Estimated by a model fitted to DFT

| Compound | Theory | Remark | Interfacial work of separation [J/m^2] |
|---|---|---|---|
| TiN(001)/Sr-terminated SrHfO3(010) interface | ML-predicted r2SCAN+rVV10 | this method failed a lab check: a work of adhesion's change between two substrates | 1 |
| Ni(001)/LaPO4(010) interface | ML-predicted r2SCAN+rVV10 | this method failed a lab check: a work of adhesion's change between two substrates | 0.8 |
| TiSi2(001) [Cmcm] on top of Cd(10-10) | ML-predicted r2SCAN+rVV10 | - | 1.5 |
| Cu2ZnGeTe4(001) on top of CuGaO2(01-12) | ML-predicted r2SCAN+rVV10 | - | 0.6 |
| Fm-3m ScAs(100) on P-3m1 Sc2C(01-11) | ML-predicted r2SCAN+rVV10 | - | 1.5 |
| Ce(111)/NaTaO3(010) interface | ML-predicted r2SCAN+rVV10 | this method failed a lab check: a work of adhesion's change between two substrates | 1.2 |
| P6/mmm LaGa2(10-11) on Pmn21 TaIrTe4(001) | ML-predicted r2SCAN+rVV10 | - | 0.8 |
| NbAs(103) on top of PtSi(101) | ML-predicted r2SCAN+rVV10 | - | 2.3 |
| Pt3Sn(111)/Ta2B(101) interface | ML-predicted r2SCAN+rVV10 | this method has passed no lab check, and failed one on pairs that react | 4.4 |
| Y2C(10-14) on top of trigonal SiO2(10-10) | ML-predicted r2SCAN+rVV10 | this method failed a lab check: work of separation | 3 |
| CaF2(110) on top of KErTe2(10-14) | ML-predicted r2SCAN+rVV10 | - | 0.5 |
| Al(111) on top of ZrSi2(001) | ML-predicted r2SCAN+rVV10 | - | 2.1 |
| PtSn(10-10) on top of CrSb(0001) | ML-predicted r2SCAN+rVV10 | - | 1.7 |
| KLaO2(10-14) on top of WO3(001) | ML-predicted r2SCAN+rVV10 | - | 0.5 |
| Ta2B(001) on top of Nb3Ge(100) | ML-predicted r2SCAN+rVV10 | - | 4.6 |
| AlB2(0001) on top of Pd3S(111) | ML-predicted r2SCAN+rVV10 | - | 4.3 |
| Pt5Se4(001) on top of GaP(110) | ML-predicted r2SCAN+rVV10 | this method failed a lab check: work of separation | 0.9 |
| LaS(100) on top of ThSe(100) | ML-predicted r2SCAN+rVV10 | - | 1.5 |
| cubic ZnS(110) on top of CuBr(110) | ML-predicted r2SCAN+rVV10 | - | 0.8 |
| Fm-3m KI(100) on P21/m TiS3(101) | ML-predicted r2SCAN+rVV10 | - | 0.2 |
| CaZn2P2(10-11) on top of BaTe3(001) | ML-predicted r2SCAN+rVV10 | - | 0.3 |
| Ti2AlC(0001) on top of BaCu2S2(100) | ML-predicted r2SCAN+rVV10 | this method failed a lab check: work of separation | 3.7 |
| YPt2(110) on top of ZrTe3(10-1) | ML-predicted r2SCAN+rVV10 | - | 1.7 |
| Ba(110)/HfC(001) interface | ML-predicted r2SCAN+rVV10 | this method has passed no lab check, and failed one on pairs that react | 1.3 |